Learned estimates of DFT results

CuAu(101) on CaO(110) (rock salt structure) by ML-r2SCAN+rVV10 (remark: this method failed a lab check) → work of separation 1.38 J/m²
Pt (111) deposited on Mo$_2$C (111) by ML-r2SCAN+rVV10 (remark: this method failed a lab check) → work of separation 4.08 J/m²